{"formula": "orthorhombic PrNiC2", "sg": "Amm2, orthorhombic", "xc": "ML-DFT (r2SCAN)", "Drude plasma energy (maximum over directions) [eV]": 4.04}
{"formula": "orthorhombic Ca14Mg28Cr22Co2Sn7", "sg": "Cmcm, orthorhombic", "xc": "ML-DFT (r2SCAN)", "Drude plasma energy (maximum over directions) [eV]": 2.53}
{"formula": "monoclinic La4Ir2Ag", "sg": "Cc, monoclinic", "xc": "ML-DFT (r2SCAN)", "Drude plasma energy (maximum over directions) [eV]": 1.77}
{"formula": "InBiPdC2", "sg": "P4/mmm", "xc": "ML-DFT (r2SCAN)", "Drude plasma energy (maximum over directions) [eV]": 5.86}
{"formula": "MgZr5Zn6", "sg": "Immm", "xc": "ML-DFT (r2SCAN)", "Drude plasma energy (maximum over directions) [eV]": 2.60}
{"formula": "monoclinic Ga5Zn", "sg": "P21/m, monoclinic", "xc": "ML-DFT (r2SCAN)", "Drude plasma energy (maximum over directions) [eV]": 9.09}
{"formula": "orthorhombic Sc6Rh5Ag", "sg": "Immm, orthorhombic", "xc": "ML-DFT (r2SCAN)", "Drude plasma energy (maximum over directions) [eV]": 4.54}
{"formula": "orthorhombic Cu5Zn3", "sg": "Cmmm, orthorhombic", "xc": "ML-DFT (r2SCAN)", "Drude plasma energy (maximum over directions) [eV]": 9.23}
{"formula": "monoclinic SZn8", "sg": "C2/m, monoclinic", "xc": "ML-DFT (r2SCAN)", "Drude plasma energy (maximum over directions) [eV]": 6.43}
{"formula": "Zn6BC", "sg": "Pmc21", "xc": "ML-DFT (r2SCAN)", "Drude plasma energy (maximum over directions) [eV]": 6.53}
{"formula": "tetragonal Sc2TaNb5CdPt3", "sg": "P-4m2, tetragonal", "xc": "ML-DFT (r2SCAN)", "Drude plasma energy (maximum over directions) [eV]": 3.14}
{"formula": "monoclinic Mg4Pt2Au3", "sg": "C2/m, monoclinic", "xc": "ML-DFT (r2SCAN)", "Drude plasma energy (maximum over directions) [eV]": 6.65}
{"formula": "hexagonal Sc3Mg3RhPt2", "sg": "P-62m, hexagonal", "xc": "ML-DFT (r2SCAN)", "Drude plasma energy (maximum over directions) [eV]": 3.78}
{"formula": "monoclinic LaAl2Ge2Pd", "sg": "Cc, monoclinic", "xc": "ML-DFT (r2SCAN)", "Drude plasma energy (maximum over directions) [eV]": 3.83}
{"formula": "orthorhombic CaPd5In2", "sg": "Immm, orthorhombic", "xc": "ML-DFT (r2SCAN)", "Drude plasma energy (maximum over directions) [eV]": 5.06}
{"formula": "monoclinic VMoPd6", "sg": "C2/m, monoclinic", "xc": "ML-DFT (r2SCAN)", "Drude plasma energy (maximum over directions) [eV]": 3.34}